NiPd3As2 (space group Ibam) was studied in ML-r2SCAN meta-GGA, where its largest spin moment within a sphere equals 0.3 μB.
YbNbH7 (space group P2_1/m, #11) was studied in ML-r2SCAN meta-GGA, where its states at Fermi level equals 0.20 per eV per atom.
Within ML-r2SCAN meta-GGA, YSc2Ru (space group Cmcm, #63) is found to have a transverse sound speed of 2.3 km/s.
Within ML-r2SCAN meta-GGA, W5Si (space group P4/mmm, #123) is found to have a resistivity times mean free path of 13 ×10⁻¹⁶ Ω m².
Within ML-r2SCAN+rVV10, YCoB (space group P4/nmm, #129) is found to have a net magnetic moment of 0.00 μB/atom.
Within ML-r2SCAN+rVV10, Li3NpO4 (space group P2/c, #13) is found to have an estimated least direct gap with spin-orbit coupling of 1.0 eV.
Within ML-r2SCAN meta-GGA, Ti2CuAuSi2 (space group P-4m2, #115) is found to have a daylight through a 10 nm film of 24 %.
WSnSeS3 (space group P-6m2, #187) was studied in ML-HSE06 hybrid DFT, where its refractive index equals 3.2.